* AgNaZnS2 (C2/c): ML-r2SCAN+rVV10 CBM effective mass 0.29 mₑ
* orthorhombic ScMo3 (Immm, #71): ML-r2SCAN, quasi-harmonic to first order α_V/3 at room temperature (r2SCAN) 6.6 ×10⁻⁶ K⁻¹
* crystalline W3Ir on an a-HfSiO4 substrate: ML-DFT-r2SCAN (remark: a learned potential made the glass; this method failed a lab check) EWF 4.60 eV
* junction between InAlAs (56.25% In) and In0.3125Al0.6875As0.4375P0.5625, pseudomorphic on InP(001): ML-HSE06 + spin-orbit coupling (remark: this method failed a lab check) band offset VBM(In0.5625Al0.4375As) − VBM(In0.3125Al0.6875As0.4375P0.5625) 0.19 eV
* orthorhombic Ni2Sc2O5 (Cmc21, #36), substitutional vanadium impurity at the Sc site: an ML model of the study of a defect (r2SCAN, against HSE06's band edges, with one trapped carrier's self-interaction removed) (remark: further charges may be stable) ΔH_f of the defect at E_F = E_VBM + E_g/2 in its most favorable growth limit 0.80 eV
* I4/mmm K2HgO2(001) on F-43m BAs(110): ML-r2SCAN+rVV10 (remark: this method failed a lab check) work per unit area to separate the interface into two free surfaces 0.26 J/m2
* rhombohedral ordered Hg0.5Cd0.5Se0.5S0.5 (R3m, #160), Tm_Cd: ML-DD-RSH-CAM (remark: further charges may be stable; 4f levels left out) (+/0) level relative to the valence band maximum 0.92 eV
* a-Ti12.6Ta11.3Ge7.5O68.6: ML-DFT-r2SCAN (remark: a learned potential made the glass) ΔE_f -2.68 eV/atom
* LaYSnNiO6 (Pc): ML-TASK predicted band gap 3.62 eV
* amorphous Ta52Te25Cu13Ti10 oxide: ML-r2SCAN+rVV10 (remark: a learned potential made the glass) tensile modulus 77 GPa
* HfIr3 on top of BP(110): ML-DFT-r2SCAN areal energy density of the interface 1.45 J/m2
* a-SiO2/a-HfO2 interface with VO_x interlayer (V dose 3.6×10¹⁴ cm⁻²): ML-DFT-r2SCAN (remark: a learned potential made the glass; this method failed a lab check; the HfO2 is largely crystalline) Vth change -0.233 V
* antiperovskite Na3OCl, (210) face, from the bulk band edges: ML-DFT-r2SCAN ionization potential (IP) 4.23 eV
* rhombohedral ordered Ga0.5In1.5O3 (R-3, #148), interchange of one In atom and one Ga atom, charge: 0: ML-DFT-r2SCAN formation energy of a pair of neighbouring anti-site defects 0.08 eV
* monolayer PbI2 on Au(100): ML-r2SCAN+rVV10 with HSE06 band edges (remark: this method failed a lab check) Φ_Bn 0.24 eV
* monolayer PdSe2 on CoSi2(110): ML-r2SCAN+rVV10 work of separation without relaxation 2.53 J/m2